KCu3F8 (space group C2/m); ML-G0W0 with spin-orbit coupling; estimated energy gap: 2.7 eV
La3Ti4Co2Cu6 (space group C2/m); ML-r²SCAN; ħω_p: 2.4 eV
BaCrXeF10 (space group R3m); ML-r2SCAN+U; effective hole mass: 18 mₑ
Pb17PdTi6O36 (space group Cm); ML-r2SCAN+rVV10; B0: 80 GPa
Cu3Nb5S16 (space group P-421m); ML-r²SCAN; shear modulus G: 17 GPa
CaTePt2Si2 (space group P-3m1); ML-r²SCAN; estimated energy gap: 0.0 eV
interface of Ge with In0.0625Al0.875Ga0.0625As0.8125Sb0.1875 on Ge(001); ML-HSE06 with spin–orbit coupling (remark: this method failed a lab check); VBO (Ge − In0.0625Al0.875Ga0.0625As0.8125Sb0.1875): 0.8 eV
amorphous In69Sb19Ga7Mg5 oxide; ML-r2SCAN+rVV10 (remark: a learned potential made the glass); E-modulus: 109 GPa
Sc4MgCa5 (space group P4/mmm); ML-r²SCAN; shear modulus G: 18 GPa
Mn2Ga6P (space group R-3m); ML-r²SCAN; shear modulus G: 40 GPa
Zn2Ga3Co3Ni2 (space group Cm); ML-r²SCAN; B0: 153 GPa
Cd2SeTe(001) contacted by SnP3; ML-r²SCAN; γ_int: 0.6 J m⁻²
PaMn6Si12Ni15 (space group P3); ML-r²SCAN; enthalpy of formation: -0.5 eV atom⁻¹
La12Sb3PO28 (space group C2/m), (001) surface, from the bulk band edges; ML-HSE; valence band maximum below the vacuum level: 6.3 eV
Cd5Se4S (space group P3m1); ML-r²SCAN; me*: 0.12 mₑ
chalcopyrite MgGeSb2(110); ML-r2SCAN+rVV10; valence band maximum below the vacuum level: 5.0 eV
Zn7AlOF15 (space group Pmm2); ML-r2SCAN+rVV10; estimated energy gap: 3.1 eV
interface of ZnSe1−xTex (x = 0.3125) with GaAs1−xSbx (x = 0.25) on GaAs(001); ML-HSE06 with spin–orbit coupling (remark: this method failed a lab check); CBO (GaAs0.75Sb0.25 − ZnSe0.6875Te0.3125): -0.2 eV
TaZn3Ga10Ag3 (space group R3m); ML-r²SCAN; enthalpy of formation: 0.0 eV atom⁻¹
Cu3Ga2VO6 (space group P6_3/mcm); ML-r²SCAN; estimated energy gap: 0.6 eV
Cs2KIrH6 (space group C2/m); ML-r²SCAN; effective hole mass: 34 mₑ
amorphous Co43Fe27Zr19Y11; ML-r²SCAN (remark: a learned potential made the glass); formation energy: 0.0 eV atom⁻¹
ScTiGe (space group Pmmn); ML-GGA-PBEsol; ρ(300 K): 73 micro-ohm cm
tetragonal Ni3P(110)/rhombohedral MgPSe3(0001) interface; ML-r2SCAN+rVV10 with HSE06 band edges (remark: this method failed a lab check); electron barrier height: 1.0 eV
Sb11H15ClB4 (space group P2_1); ML-r2SCAN+rVV10; me*: 1.1 mₑ
Pr2Ta2C3(001) (space group C2/m); ML-r²SCAN; work function φ: 3.1 eV
PdAg4Sn (space group C2/m); ML-GGA-PBEsol; ρ(300 K): 7 micro-ohm cm
Ba4AlTaO8 (space group P2_1/c); ML-r²SCAN; ε(0): 21
SnScO3 (space group Pnma), paired Sn-on-Sc and Sc-on-Sn antisites, charge: 0; ML-r2SCAN+U; energy cost of swapping two nearby atoms: 0.8 eV
Ge39C41 (space group P1); ML-r²SCAN; shear modulus G: 155 GPa
P63/mmc V2AlC(10-10) on Fm-3m SnTe(110); ML-r2SCAN+rVV10 (remark: this method failed a lab check); work of separation: 1.1 J m⁻²
CaCuScSeS2 (space group Cmcm), Vac(S) center; ML-DD-RSH-CAM (remark: further charges may be stable); (0/-) acceptor level above the valence band: 2.0 eV